Estimated by a model fitted to DFT

Within surrogate HSE06, an indium dopant on a boron site paired with a nitrogen vacancy defect (In_B–Vac_N) in cubic BN (F-43m, cubic) is found to have an Eb (energy cost of separating the pair) for Fermi level in the middle of the gap of 2.89 eV.

Within ML-HSE06, F on C's site next to interstitial Be in 4H-SiC (P63mc) is found to have an Eb (energy cost of separating the pair) for Fermi level at the valence band maximum of -2.07 eV.